Q: What does ML-r²SCAN shifted to the HSE06 gap give for CaAg2SnS4 [I-42m]?
A: The refractive index for 589 nm light polarised normal to the c axis is 2.56.

Task: estimate the ML-r²SCAN shifted to the HSE06 gap result for Li3Y3HfSe8 [R-3m].
Answer: refractive index for 589 nm light polarised normal to the c axis 2.81